These notes report only estimates from a machine-learned model of what the named methods would give, not calculations or measurements. Some random noise has been added.

If you need the work of separation (relaxed separated slabs minus the joined interface, per unit area, with the impurity on its preferred side) for Rh(111) on delafossite-type PdCoO2(01-12) with Cl at an areal density of 7.3 nm^-2 where the two meet (remark: not checked against measurements), ML-predicted r2SCAN gives about 0.1 J/m².
With exchange and correlation described by ML-predicted r2SCAN, the relaxed separation work for the interface between Y(0001) and δ-MoN-type MoN(10-10) containing N at 7.8 atoms per nm² (remark: not checked against measurements) is about 0.6 J/m².
For a film of Mo(110) on HfO2(100) (polar orthorhombic hafnia structure) with a sheet density of 1.3e15 S atoms per cm² at the interface (remark: this method failed a lab check: a work of adhesion's change between two substrates), the ML-predicted r2SCAN+rVV10 work of adhesion (energy per area to part the interface into relaxed surfaces, leaving the impurity where the energy is lower) is 0.49 J/m².
Applied to the Al3Sc(111)/molybdenum disilicide-type WSi2(001) interface with C impurities at 3.6e14 cm⁻² (remark: this method has passed no lab check, and failed one on pairs that react), ML-predicted r2SCAN+rVV10 gives the interfacial work of separation as about 2.8 J/m².
Within the ML-predicted r2SCAN approximation, the work of separation after relaxation for CoAl(110)/Mo-ended Mo3Si(001) (A15 structure) with F at a coverage of 0.54 ML between film and substrate (remark: not checked against measurements) takes the value about 1.1 J/m².
The ML-predicted r2SCAN result for the relaxed separation work of an interface holding B at a coverage of 3/4 ML between Cd(0001) and B-ended NbB2(0001) (aluminium diboride structure) (remark: not checked against measurements) is 0.76 J/m2.
The ML-predicted r2SCAN+rVV10 data give the separation energy per unit area (after relaxation, impurity kept on the side that minimizes the energy) for the Pd(111)/baddeleyite-type ZrO2(111) stack with H at 0.33 monolayer coverage between the layers (remark: this method failed a lab check: a work of adhesion's change between two substrates) as 1.0 J/m2.
The interfacial work of separation that ML-predicted r2SCAN assigns to an overlayer of W(110) on PtCoO2(11-20) (delafossite structure) with 2.6 atoms/nm² of B at the buried interface (remark: not checked against measurements) is about 3.6 J/m².
With ML-predicted r2SCAN+rVV10, the relaxed work of separation (cost per unit area of detaching the film, with the impurity on the more favourable face) for the Pd(111)/ZrO2(111) (baddeleyite structure) junction incorporating 1/2 ML of O (remark: this method failed a lab check: a work of adhesion's change between two substrates) is 1.0 J/m².
Next is a film of Ru(0001) on MoO3(100) (molybdite structure) with 5.2e14 atoms/cm² of S at the interface (remark: not checked against measurements), where ML-predicted r2SCAN puts the relaxed separation work (lower of the values for leaving the impurity on the film or on the substrate) at 0.2 J/m2.
If you need the relaxed separation work (lower of the values for leaving the impurity on the film or on the substrate) for the Ir(001)/TiO2-ended BaTiO3(001) (cubic perovskite structure) junction incorporating 14.2 O atoms per square nanometre (remark: this method failed a lab check: a work of adhesion's change between two substrates), ML-predicted r2SCAN+rVV10 gives 0.4 J/m².
